Estimates, from a fitted model

# ML-estimated modulus of compression [gigapascals]; ML-estimated volume per atom [Å³]; ML-estimated modulus of rigidity [gigapascals]
LaAu₀.₉₂Si₀.₀₈, 68 26.6 19.4
Na₀.₀₁Cu₁.₉₉N₂O₇, 25.5 12.30 14.1
Sb2SeO5, 63 14.40 34.1
Zr2InSbP2 (space group I-42d), 80 21.8 48.5
RbTb(SeO₄)₂, 41.6 15.70 21.4
SrCl₆, 12.2 28.9 5.5
PrFe₄Si₁₂ (space group #204), 151 13.77 113
GaFe₇, 141 12.16 68
V2AlC0.5B0.5, 176 11.91 123
Cs₄FeBr₇, 13.3 38.3 5.9
Mg₄Si₂O₇(OH)₂, 95 9.53 71
Ca₀.₄La₀.₂Ti₀.₈Sc₀.₆O₃ (space group #62), 169 11.56 87
Zn₀.₁₅Mo₀.₈₅N₀.₈₆, 281 10.88 127
AlSiTi (space group #63), 117 15.03 86
PH2, 6.3 13.60 4.71
CoSi₀.₉₉Ge₀.₀₁, 210 11.00 112